Estimated by a model fitted to DFT

P4/mmm TaRu(101) on Im-3m Nb(110) was studied in ML-predicted r²SCAN+rVV10, where its work per unit area to separate the interface into two free surfaces equals 4.66 J/m². Pnma NiGe(011) on Pm-3m NiAl(111) was studied in ML-predicted r²SCAN+rVV10, where its work per unit area to separate the interface into two free surfaces equals 2.87 J/m².